Ba2ZrSnO6 (Fm-3m) by ML-r2SCAN meta-GGA -> static relative permittivity 24.3
fcc gold, dilute-limit Ir incorporation by ML-r2SCAN meta-GGA -> solution energy relative to the elemental solute 1.30 eV
amorphous Si47Se42Te11 by ML-r2SCAN+rVV10 (remark: a learned potential made the glass) -> formation energy per atom -0.20 eV/atom
CuGa$_{3}$As$_{2}$Te$_{2}$ (No. 115), Sr$_\text{Ga}$ by ML-r2SCAN+rVV10 with HSE06 band edges (remark: further charges may be stable) -> (0/1-) charge transition level above the VBM 0.03 eV
CdGa$_{2}$Cu$_{2}$Hg$_{3}$Te$_{2}$Se$_{6}$ (No. 7) by ML-HSE06+D3 -> predicted energy gap 0.79 eV
amorphous Si$_{0.81}$Al$_{0.19}$O$_{1.905}$ by ML-r2SCAN meta-GGA (remark: a learned potential made the glass) -> static dielectric constant 4.23
La$_{2}$PdAg (No. 11), (10$\bar{3}$) facet by ML-r2SCAN+rVV10 -> WF 3.02 eV
Na4ScSnBiCl12 (C2/c) by ML-r2SCAN and HSE06 -> static relative permittivity 10.6
amorphous Zn$_{0.62}$Ge$_{0.38}$O$_{1.38}$ by ML-r2SCAN+rVV10 (remark: a learned potential made the glass) -> mass density ρ$_{m}$ 5.04 g/cm^3
CsMg$_{2}$In$_{5}$ (No. 71) by ML-r2SCAN meta-GGA -> heat of formation -0.16 eV/atom
single-layer WS$_{2}$ covered by Mg$_{0.7}$Lu$_{0.3}$O$_{1.15}$ by ML-r2SCAN with hybrid band edges (remark: a learned potential made the glass; this method failed a lab check) -> conduction band offset (Mg$_{0.7}$Lu$_{0.3}$O$_{1.15}$ relative to WS$_{2}$) 2.78 eV
Cs$_{2}$K$_{2}$HgSb$_{2}$ (No. 166) by ML-r2SCAN+rVV10 -> m$_{h}$ 1.62 m₀